These calculated values have been blurred a little, so none is exact

approximate HSE06 run on 4H-SiC, interstitial H and an extra C atom between lattice sites on neighbouring sites finished: binding energy (positive if they attract) (C_i(0) + H_i(-1) → C_i–H_i(-1)) = 2.31 eV
approximate HSE06 run on low quartz (SiO2), nearest-neighbour configuration of C occupying one O site and C at a site normally held by O (remark: the host may rearrange around C_O–C_O(+2)) finished: binding energy evaluated at the valence band's top = 0.73 eV
approximate HSE06 run on corundum (Al2O3), nearest-neighbor pair of a missing O atom and Zn at an Al site finished: depth of the +1/0 level below the CBM = 4.14 eV
approximate r2SCAN run on AlN, +2 state of interstitial Zr, wurtzite finished: long-range migration barrier (within the (0 0 1) plane) = 2.09 eV
approximate HSE06 run on HfZrO4 in Pc, substitutional fluorine on the oxygen sublattice next to lanthanum replacing a hafnium atom, an ordered alloy (remark: the host may rearrange around F_O–La_Hf(+2)) finished: location of ε(+2/+1) above the valence band edge = 0.78 eV
approximate HSE06 run on wurtzite GaN in P63mc, Cd on Ga's site next to interstitial Li finished: defect-pair binding energy for Cd_Ga(0) + Li_i(+1) → Cd_Ga–Li_i(+1) = -0.04 eV